Machine-learning estimates, not calculations

Calculations on cubic La(111) on top of rhombohedral NaScO₂(101̄4) with ML-estimated r2SCAN+rVV10 (remark: this method failed a lab check: work of separation) yield a work of interfacial separation of 0.9 J/m².

Calculations on R-3c LaCuO3(11-20) on P4/mmm MnPd(101) with ML-estimated r2SCAN+rVV10 yield a work of interfacial separation of 3.7 J/m².

Calculations on hexagonal Zr₅Si₃(101̄1) on top of cubic PaIr₃(110) with ML-estimated r2SCAN+rVV10 yield a work of interfacial separation of 5 J/m².

Calculations on cubic ScS(100) on top of cubic VFeSb(100) with ML-estimated r2SCAN+rVV10 (remark: this method failed a lab check: work of separation) yield a work of interfacial separation of 1.7 J/m².

Calculations on Cmce Ga(001) on R3m NiS(11-20) with ML-estimated r2SCAN+rVV10 yield a work of interfacial separation of 1.3 J/m².

Calculations on cubic ZrRh₃(110) on top of tetragonal CuInSe₂(110) with ML-estimated r2SCAN+rVV10 (remark: this method failed a lab check: work of separation) yield a work of interfacial separation of 2.6 J/m².

Calculations on cubic BaNbO₃(100) on top of orthorhombic PtGe₂(101) with ML-estimated r2SCAN+rVV10 yield a work of interfacial separation of 1.6 J/m².

With ML-estimated r2SCAN+rVV10, we obtain for orthorhombic IrSi(011) on top of tetragonal NbIr(101) a work of interfacial separation of 3.9 J/m².